Surrogate-model predictions for real and hypothetical materials.

ML-DD-RSH-CAM run on CdGeN2 (cadmium germanium nitride) in Pna2_1, No. 33, hydrogen in an interstitial position (remark: further charges may be stable) finished: (+1/0) defect level below the bottom of the conduction band = 0.00 eV
ML-r2SCAN+rVV10 shifted to the HSE06 gap run on C8H9F8N4NiP in P4/nmm, No. 129 finished: Abbe coefficient = 31.7
ML-r2SCAN+U run on Mn2O7Pd2 in Fd-3m, No. 227, 300 K finished: CV per unit volume = 2.99 MJ/(m³ K)
ML-r2SCAN meta-GGA run on Na5TlF8 in Immm finished: F_vib(100 K) = 38.5 meV/atom
ML-r2SCAN+rVV10 run on Ca2Cd2KSb3 in Pnma, No. 62 finished: F_vib(600 K) = -220 meV/atom
ML-r2SCAN+rVV10 run on CsNa2PS4 in I-42m finished: net magnetization = 0.000 μ_B/atom
ML-r2SCAN meta-GGA run on CuZn14Zr7 in Cmmm, No. 65 finished: F_vib(600 K) = -165 meV/atom
ML-HSE06 hybrid DFT run on Br2O5Sn6 in P1, No. 1 finished: optical anisotropy Δn = 0.119